Estimated by a model fitted to DFT

formula & symmetry & system & functional & remark & result \\
\hline
alpha-Al2O3 & R-3c & Ti on the Al site next to a Co interstitial & estimated HSE06 & - & reaction energy gain for Ti_Al(+1) + Co_i(+3) → Ti_Al–Co_i(+4) -1.25 eV \\
4H-SiC & - & B substituting for C beside Ag at a C site & estimated HSE06 & - & binding energy (positive if they attract) (Fermi level at the conduction band's bottom) -0.94 eV \\
zinc-blende SiGe & F-43m & 1NN complex of one F atom in an interstitial position with the Fe_i defect, an ordered alloy & surrogate HSE06 & - & reaction energy gain for F_i(-1) + Fe_i(+1) → F_i–Fe_i(0) 0.65 eV \\
monoclinic HfO2 & P21/c & interstitial Fe atom adjacent to Cu at a site normally held by Hf & ML-predicted HSE06 & - & binding energy (positive if they attract) (Cu_Hf(-1) + Fe_i(+3) → Cu_Hf–Fe_i(+2)) 2.26 eV \\
LiTaO3 & R3c & +1 state of O-site As with an adjacent O vacancy, rhombohedral & surrogate r2SCAN & - & kinetic barrier to long-range diffusion 2.55 eV \\
diamond cubic Si & - & Se_Si substitutional defect as a nearest neighbour of the Pd-on-Si substitution & ML-estimated HSE06 & shallow levels aren't counted & +2/+1 level, VBM-referenced 0.26 eV \\
rhombohedral LaAlO3 & - & complex of the O vacancy and substitutional Fe on the La site at nearest-neighbour separation & ML-estimated HSE06 & shallow levels aren't counted & ε(+3/+2) above the valence band maximum 0.44 eV \\
ZnSe & - & +2 state of Pd interstitial, zinc-blende & ML-r2SCAN & - & hopping barrier for long-range diffusion 0.65 eV \\